Throughout this document, values are a machine-learned model's estimates of what the named functional would produce, not calculations or measurements. Some random noise has been added.

For reference, the surrogate r2SCAN interface segregation energy for an extra Ru atom between lattice sites at the plane of contact between Pb and Si(110) (remark: an idealized interface) is about -1.3 eV.
Surrogate HSE06 predicts the pair stabilization energy (energy saved by combining two neutral defects into a neutral complex) for the 1NN complex of substitutional Co on the Ge site with Fe substituting for Ge in germanium to be 0.8 eV.
In the case of the Cu_i defect as a nearest neighbour of Se substituting for Si in silicon, the neutral binding energy (referenced to the two isolated neutral defects, positive if pairing is favoured) from surrogate HSE06 is 0.1 eV.
Turning to the Cr(110)-on-Ta2O5(111) (B-type pentoxide structure) interface carrying F at a coverage of 0.62 ML (remark: this method failed a lab check: a work of adhesion's change between two substrates), the surrogate r2SCAN+rVV10 work of separation after relaxation amounts to about 0.7 J/m2.
Surrogate r2SCAN | Mo at an interstitial site placed at the PtGe2-on-Si(110) interface (remark: an idealized interface) | dopant segregation energy (positive if the dopant prefers the semiconductor interior to every interface site) | -2.1 eV
